Machine-learning estimates, not calculations

Calculations on Ca migration by the vacancy mechanism in TiO2 [P42/mnm] (rutile, on Ti's site, paired with a vacancy of Ti, charge -6) with ML-HSE06 yield a migration barrier of 1.83 eV. Calculations on Ag on Al's site next to Ti on Al's site in wurtzite AlN [P63mc] with ML-predicted HSE06 yield a pairing energy (neutral pair from neutral constituents, energy released on pairing) of 3.16 eV. With ML-HSE06, we obtain for Mn on Al's site next to interstitial F in θ-Al2O3 [C2/m] a pairing energy (Mn_Al⁺¹ + Fᵢ⁰ → (Mn_Al-Fᵢ)⁺¹, energy released on pairing) of 1.06 eV. Calculations on a B-on-Zr substitution neighboring an In-on-Zr substitution in ordered Hf₀.₅Zr₀.₅O₂ [Pc, monoclinic] (atomically ordered alloy) with ML-predicted HSE06 (remark: shallow levels aren't counted) yield a trap level Et − Ev (+1/0) of 0.77 eV. With ML-predicted HSE06, we obtain for Se on O's site next to Si on Ga's site in beta-Ga2O3 [C2/m] a pairing energy (Se_O⁺⁴ + Si_Ga⁺¹ → (Se_O-Si_Ga)⁺⁵, energy released on pairing) of -1.5 eV. Calculations on Ti on Ga's site next to interstitial Li in wurtzite GaN [P63mc] with estimated HSE06 (remark: shallow levels aren't counted) yield a trap depth Ec − Et (+2/+1) of 0.88 eV. Calculations on Asᵢ diffusion in zircon-type hafnium silicate (+1 charge state) with ML-estimated r²SCAN yield a migration barrier of 0.73 eV. With surrogate HSE06, we obtain for substitutional Cu neighboring Mn at an interstitial site in c-silicon a pairing energy (Fermi energy at the conduction band edge, energy released on pairing) of 1.89 eV. With ML-estimated HSE06, we obtain for a B-on-C substitution neighboring a Nb-on-C substitution in beta-silicon carbide (remark: shallow levels aren't counted) a trap level Et − Ev (+2/+1) of 0.32 eV. With estimated HSE06, we obtain for a Hf-on-Zr substitution neighboring Cu at an interstitial site in monoclinic zirconia [P2₁/c, monoclinic] a pairing energy (Fermi energy at the conduction band edge, energy released on pairing) of 0.11 eV. Calculations on P on O's site next to interstitial F in monoclinic HfO2 [P21/c] with ML-estimated HSE06 (remark: shallow levels aren't counted) yield a trap level Et − Ev (+4/+2) of 2.13 eV. With ML-estimated HSE06, we obtain for a Be-on-Al substitution neighboring a Zn-on-Al substitution in zinc-blende aluminum arsenide a pairing energy (neutral pair from neutral constituents, energy released on pairing) of -0.37 eV. Calculations on a Re-on-Ga substitution neighboring a Si-on-Ga substitution in IGZO [P2/m, monoclinic] (atomically ordered alloy) with estimated HSE06 yield a pairing energy (Re_Ga⁰ + Si_Ga⁺¹ → (Re_Ga-Si_Ga)⁺¹, energy released on pairing) of 0.12 eV. Calculations on Ba on In's site next to Be on In's site in bixbyite In2O3 [Ia-3] with ML-estimated HSE06 (remark: shallow levels aren't counted) yield a trap level Et − Ev (0/−1) of 1.56 eV. Calculations on a Ca-on-Sn substitution neighboring a Ta-on-Sn substitution in rutile tin dioxide [P4₂/mnm, tetragonal] with surrogate HSE06 (remark: shallow levels aren't counted) yield a trap level Et − Ev (+1/0) of 0.46 eV. Calculations on a La-on-Ca substitution neighboring a Mg-on-Ca substitution in cubic calcium fluoride with surrogate HSE06 (remark: shallow levels aren't counted) yield a trap depth Ec − Et (+1/0) of 0.73 eV. With surrogate r²SCAN, we obtain for Sr migration by the vacancy mechanism in Mo [Im-3m] (bcc, on Mo's site, paired with a vacancy of Mo) a migration barrier of 1.77 eV. Calculations on a Hf-on-Zn substitution neighboring O at an interstitial site in zinc-blende ZnS with ML-predicted HSE06 (remark: shallow levels aren't counted) yield a trap depth Ec − Et (+2/0) of 2.28 eV. Calculations on Ni migration by the vacancy mechanism in La2O3 [P-3m1] (hexagonal, on La's site, paired with a vacancy of La, charge -2) with surrogate r²SCAN yield a migration barrier of 1.9 eV. With surrogate HSE06, we obtain for a Zn-on-Sn substitution neighboring Cu at an interstitial site in alpha-tin monoxide [P4/nmm, tetragonal] (remark: shallow levels aren't counted) a trap level Et − Ev (0/−1) of 0.19 eV. Calculations on substitutional S neighboring Fe at an interstitial site in diamond-cubic germanium [Fd-3m, cubic] with estimated HSE06 yield a pairing energy (neutral pair from neutral constituents, energy released on pairing) of 0.87 eV. With ML-estimated HSE06, we obtain for H at an interstitial site neighboring Li at an interstitial site in zinc-blende Si₀.₅Ge₀.₅ (atomically ordered alloy) a pairing energy (neutral pair from neutral constituents, energy released on pairing) of 1.69 eV. Calculations on a Zn-on-Si substitution neighboring Fe at an interstitial site in β-silicon nitride with ML-predicted HSE06 yield a pairing energy (Zn_Si⁻² + Feᵢ⁰ → (Zn_Si-Feᵢ)⁻², energy released on pairing) of 0.44 eV. Calculations on C on Si's site next to interstitial Li in alpha-quartz SiO2 [P3221] with ML-HSE06 (remark: shallow levels aren't counted) yield a trap level Et − Ev (+1/0) of 5.77 eV.